Rough figures, taken from calculations and perturbed at random.

The approximate r2SCAN (Ansatz, on VASP's structure, k points: 4) shift of the electron barrier for As for Si in plane 2 (site 3, with 1 Ti, 2 Ge and 2 Si as neighbours) at a contact of amorphous Ti0.62(Si,Ge)0.38 on Si0.5Ge0.5, sample 2 is -0.1 eV.
We report the approximate HSE06+SOC electron barrier from the first layer into the second for Si/Si0.5Ge0.5 on Si(110) as 0.3 eV.
The hole barrier from the first layer into the second obtained with approximate HSE06+SOC for the AlₓGa₁₋ₓSb (x = 0.25)/AlₓGa₁₋ₓSb (x = 0.75) heterojunction on InAs(001) is about 0.6 eV.
Based on approximate r²SCAN, the binding energy (positive if they attract) (Sc_Ga(0) + Sn_Ga(+1) → Sc_Ga–Sn_Ga(+1)) for Sc on Ga's site next to Sn on Ga's site in wurtzite GaN (P63mc) is estimated at about -0.26 eV.
This section concerns P42/mnm RuO2(110) on P6/mmm MgB2(10-11), whose work of separation in approximate r2SCAN+rVV10 is 3.2 J/m².
Method: approximate r²SCAN; property: top of the highest hop in which the guest moves; structure: W migration by the vacancy mechanism in Mo (Im-3m, bcc, on Mo's site, paired with a vacancy of Mo); value: about 1.6 eV.
The approximate r²SCAN prediction for the solute-vacancy binding energy (positive if they attract) of vacancy-assisted diffusion of substitutional Ti on Cu sites in fcc copper is about 0.08 eV.
The transition level above valence band (0/-1) that approximate HSE06 assigns to the C-Mg pair (CAl–MgAl) in alpha-aluminium oxide is about 4.97 eV.
The approximate HSE06 result for the migration barrier (within the (0 0 1) plane) of Pdᵢ migration in wurtzite gallium(III) nitride (q=+2, unpaired electrons: 2) (remark: If the spin changes on the way, to 0 unpaired electrons, the barrier in r2SCAN could be as low as 0.41 eV; If the spin changes on the way, to 0 unpaired electrons, the barrier in HSE06 could be as low as 0.44 eV) is about 0.43 eV.
With the approximate HSE06 functional, the binding energy (positive if they attract) (between neutral defects) for the O-vacancy pair (OP–VP) in cubic gallium(III) phosphide (remark: the host may rearrange around O_P–v_P(0); O_P–v_P can rearrange into a lower defect; v_P can rearrange into a lower defect) works out to 1.4 eV.
The entry for vacancy-assisted diffusion of substitutional Nb on Ag sites in fcc elemental silver records the approximate r²SCAN solute-vacancy binding energy (positive if they attract) as 0.0 eV.
Within approximate HSE06, the binding energy (positive if they attract) (S_Si(+2) + O_i(0) → S_Si–O_i(+2)) for S on Si's site next to interstitial O in diamond cubic Si (Fd-3m) comes to about 0.6 eV.
